formula & symmetry & system & functional & surface energy γ [J m⁻²] \\
\hline
ErWO$_{4}$F & P4/nmm, no. 129 & (001) surface plane & ML-r2SCAN & 0.48 \\
AgInS2 & R-3m & (10-14) surface & ML-r2SCAN+D4 & 0.39 \\
Mg$_{32}$OSe$_{25}$S$_{6}$ & R3m, no. 160 & (11$\bar{2}$0) surface plane & ML-r2SCAN & 0.60 \\
Ca$_{2}$Ag$_{2}$Si & Fdd2, no. 43 & (010) surface plane & ML-r2SCAN & 0.87 \\